{"compound": "Na0.5K0.5SbO3–Ba0.5Pb0.5Zr0.75Hf0.25O3 heterointerface on LaInO3(001)", "method": "an ML model of a dielectric-dependent hybrid + SOC", "remark": "this method failed a lab check", "valence band offset ΔE_v (positive if lower in the second layer) [eV]": -0.87}